Values estimated by a neural network for real and hypothetical materials:

Calculations on a Tm_{Zn} center in ZnWO3F2 (Cmcm, No. 63) with ML-r²SCAN with HSE06 band edges (remark: further charges may be stable; 4f levels left out) yield a transition level above valence band (+1/0) of 4.48 eV.
Calculations on a Co_{Sr} center in Sr3GaN3 (strontium gallium nitride) (P63/m, No. 176) with ML-r²SCAN with HSE06 band edges (remark: further charges may be stable) yield a transition level above valence band (+1/0) of 0.92 eV.
Calculations on an O_{As} center in Mg2Si2AsP3 (R3, No. 146) with ML-r²SCAN with HSE06 band edges (remark: further charges may be stable) yield a transition level above valence band (+1/0) of 1.04 eV.
With ML-HSE06, we obtain for Au vacancy in BaAu2O4 (I41/a) (remark: further charges may be stable) a transition level above valence band (+1/0) of 0.98 eV.